Q: What does ML-r2SCAN+rVV10 with HSE06 band edges give for face-centered cubic Ag(111) on top of tetragonal GeO2(110), lattice match 3 (remark: this method failed a lab check)?
A: The Schottky barrier height for electrons is 0.23 eV.

Q: What does ML-r2SCAN+rVV10 with HSE06 band edges give for cubic NiAl(110) on top of cubic ZnS(110) (remark: this method failed a lab check)?
A: The Schottky barrier height for electrons is 1.19 eV.

Q: What does ML-r2SCAN+rVV10 with HSE06 band edges give for hexagonal LiPd(10-11) on top of cubic CdF2(110) (remark: this method failed a lab check)?
A: The Schottky barrier height for electrons is 0.08 eV.

Q: What does ML-r2SCAN+rVV10 with HSE06 band edges give for cubic YIr2(111) on top of trigonal GeO2(10-11) (remark: this method failed a lab check)?
A: The Schottky barrier height for electrons is 0.36 eV.

Q: What does ML-r2SCAN+rVV10 with HSE06 band edges give for Pm-3m NdCd(110) on I4/mmm BaO2(001) (remark: this method failed a lab check; 4f levels left out)?
A: The Schottky barrier height for electrons is 0.85 eV.

Task: estimate the ML-r2SCAN+rVV10 with HSE06 band edges result for Fm-3m Co2MnSi(110) on Pm-3m KMgH3(100), fit 4 (remark: this method failed a lab check).
Answer: Schottky barrier height for electrons 1.35 eV

Task: estimate the ML-r2SCAN+rVV10 with HSE06 band edges result for hexagonal Ti2InN(0001) on top of X1-La2SiO5(010) (remark: this method failed a lab check).
Answer: Schottky barrier height for electrons 1.67 eV

Q: What does ML-r2SCAN+rVV10 with HSE06 band edges give for rhombohedral Ni3S2(21-31) on top of tetragonal Tb2O2Te(103) (remark: this method failed a lab check; 4f levels left out)?
A: The Schottky barrier height for electrons is 1.17 eV.

Task: estimate the ML-r2SCAN+rVV10 with HSE06 band edges result for bcc K(110) on top of half-Heusler YNiSb(110) (remark: this method failed a lab check).
Answer: Schottky barrier height for electrons 0.23 eV

Task: estimate the ML-r2SCAN+rVV10 with HSE06 band edges result for B2 HoMg(100) on top of hexagonal BaNiO3(10-10) (remark: this method failed a lab check; 4f levels left out).
Answer: Schottky barrier height for electrons 0.52 eV

Q: What does ML-r2SCAN+rVV10 with HSE06 band edges give for trigonal PtSe2(0001) on top of columbite CaNb2O6(100) (remark: this method failed a lab check)?
A: The Schottky barrier height for electrons is 4.23 eV.

Task: estimate the ML-r2SCAN+rVV10 with HSE06 band edges result for cubic Mo3Si(110) on top of cubic BN(110) (remark: this method failed a lab check).
Answer: Schottky barrier height for electrons 3.04 eV